Surrogate-model predictions

Calculations on Pt₂Ge₃(001) on an Ag₂BaSnS₄(010) substrate with estimated r2SCAN+rVV10 (remark: this method failed a lab check: work of separation) yield an ideal work of separation of 0.96 J m-2.
With estimated r2SCAN+rVV10, we obtain for Fm-3m Pd(100) on C2/c NdB3O6(10-1) (remark: this method failed a lab check: work of separation) an ideal work of separation of 0.89 J m-2.
With estimated r2SCAN+rVV10, we obtain for ZrTe(10-11) on a SrSb₂O₆(10-11) substrate (remark: this method failed a lab check: work of separation) an ideal work of separation of 3.2 J m-2.
Calculations on Ag(111) on a Mg₄Ta₂O₉(0001) substrate with estimated r2SCAN+rVV10 (remark: this method failed a lab check: work of separation) yield an ideal work of separation of 0.8 J m-2.
Calculations on YSe(100) on a tetragonal BaTiO₃(100) substrate with estimated r2SCAN+rVV10 (remark: this method failed a lab check: work of separation) yield an ideal work of separation of 2.64 J m-2.
Calculations on ThNi₂(0001) on a Cu₂GeTe₃(121) substrate with estimated r2SCAN+rVV10 yield an ideal work of separation of 2.76 J m-2.
Calculations on YOF(01-12) on a K₂O(111) substrate with estimated r2SCAN+rVV10 yield an ideal work of separation of 0.36 J m-2.
Calculations on Ta₂B(001) on a Ti₂GaN(0001) substrate with estimated r2SCAN+rVV10 yield an ideal work of separation of 5.33 J m-2.
Calculations on Fm-3m VN(100) on Pnma ThSe2(100) with estimated r2SCAN+rVV10 (remark: this method failed a lab check: work of separation) yield an ideal work of separation of 0.67 J m-2.
Calculations on AgGaS₂(101) on a Ba₂OTe(001) substrate with estimated r2SCAN+rVV10 yield an ideal work of separation of 0.62 J m-2.
Calculations on DyH₂(111) on a LaPb₃(111) substrate with estimated r2SCAN+rVV10 yield an ideal work of separation of 1.31 J m-2.
Calculations on SrZn₂As₂(10-11) on a tetragonal BaTiO₃(100) substrate with estimated r2SCAN+rVV10 yield an ideal work of separation of 1.19 J m-2.